Estimates for ideal, clean interfaces

Within ML-estimated r2SCAN+rVV10, cubic HoRh(111) deposited on cubic NaBr(100) (remark: this method failed a lab check: work of separation) is found to have a work of separation of 0.66 J/m2.